# Values estimated by a neural network (not first-principles results)

## ZrTiO4 in P21212, (102) surface
ML-r2SCAN results
ionization potential (IP): 7.48 eV

## LiCaAs(110) in F-43m, #216
ML-r2SCAN+rVV10 results
ionization potential (IP): 4.12 eV

## InAl3As4(010) in Cm, #8
ML-r2SCAN results
ionization potential (IP): 5.51 eV

## K2Pt3S4(001) in Fmmm, #69
ML-r2SCAN+D4 results
ionization potential (IP): 3.72 eV

## HgAl2SnAs4(102) in I-42m, #121
ML-r2SCAN+rVV10 results
ionization potential (IP): 5.30 eV

## CsTlGe2F6 in C2/c, (110) surface
ML-r2SCAN results
ionization potential (IP): 5.97 eV

## Ca2HfB4CO12(01-12) in R-3, #148
ML-r2SCAN+rVV10 results
ionization potential (IP): 7.19 eV

## Ca4H18C11N6(0001) in P-3m1, #164
ML-r2SCAN+rVV10 results
ionization potential (IP): 4.98 eV